Estimates from a network trained on simulations for materials that may not exist (not calculations):

Compound & Space group & Functional & Static permittivity \\
\hline
scheelite-type lithium samarium double molybdate & No. 82 & ML-r2SCAN+U and HSE06 & 12.7 \\
BPa$_3$N$_6$ & No. 36 & ML-r2SCANh & 34.2 \\
YInTe3 & P21/m & ML-r2SCAN+rVV10 & 13.3 \\
BaCaTh2O6 & P-3m1 & ML-r2SCAN, with HSE06's ε∞ & 22.3 \\
V$_4$YGd$_3$O$_{16}$ & No. 21 & ML-r2SCAN meta-GGA & 11.9 \\
B$_2$TeS$_2$ & No. 109 & ML-r2SCAN meta-GGA & 8.0 \\
MgLiCoF6 & P-31c & ML-r2SCAN+U and HSE06 & 5.85 \\
NiGeS$_3$O$_{12}$ & No. 161 & ML-r2SCAN+U and HSE06 & 6.07 \\
PuNaO$_4$ & No. 12 & ML-r2SCAN and HSE06 & 11.2 \\
Ba6Ra2Mg14ZnO23 & C2 & ML-r2SCAN+U, with HSE06's ε∞ & 15.5 \\
CaAsO$_3$ & No. 1 & ML-r2SCAN meta-GGA & 8.8 \\
Fe$_6$O$_7$ & No. 1 & ML-r2SCAN+U and HSE06 & 19.2 \\
MnK$_2$Si$_2$Se$_7$ & No. 2 & ML-r2SCAN+U and HSE06 & 10.4 \\
gallium(III) iodide & No. 62 & ML-r2SCAN and r2SCAN+rVV10 & 6.21 \\
Be$_4$K$_{10}$Si$_5$Ge$_8$O$_{35}$ & No. 2 & ML-r2SCAN meta-GGA & 6.50 \\
RhPdY$_2$O$_6$ & No. 14 & ML-PBEsol+U & 22.5 \\
Ca2CrMnO6 & P21/c & ML-r2SCAN+U and HSE06 & 32.4 \\
GdOI & No. 129 & ML-r2SCAN and r2SCAN+rVV10 & 12.0 \\
Ca8SbPF10 & P21/m & ML-r2SCAN+rVV10 & 12.2 \\
Bi2CuTiO6 & P21/c & ML-r2SCAN, with HSE06's ε∞ & 78 \\
TlGaSe2 & Fd-3m & ML-r2SCAN meta-GGA & 28.0 \\
ZnCaBaSe$_3$ & No. 63 & ML-r2SCAN and r2SCAN+rVV10 & 12.1 \\
Ti$_2$Cu$_2$Tm$_2$Ba$_2$O$_{11}$ & No. 26 & ML-r2SCAN+U, with HSE06's ε∞ & 28.4 \\
Al$_8$In$_8$Zn$_7$MgO$_{32}$ & No. 42 & ML-r2SCAN and HSE06 & 10.2 \\
Ru$_2$Os$_3$Se$_5$S$_5$ & No. 198 & ML-r2SCAN meta-GGA & 19.3 \\
Hf$_2$Sm$_2$O$_7$ & No. 82 & ML-r2SCAN meta-GGA & 33.8 \\
calcium molybdenum oxide & No. 88 & ML-r2SCAN meta-GGA & 10.8 \\
K2BeB2O5 & C2/c & ML-r2SCAN meta-GGA & 5.78 \\
NiTiB$_2$O$_6$ & No. 148 & ML-r2SCAN meta-GGA & 13.9 \\
ZnMnGeO4 & P4322 & ML-r2SCAN+U and HSE06 & 11.1 \\
Nd6AgBi3O15 & P2/m & ML-r2SCAN meta-GGA & 23.1 \\
Zn$_{15}$CdSi$_8$O$_{32}$ & No. 1 & ML-r2SCAN and HSE06 & 7.0 \\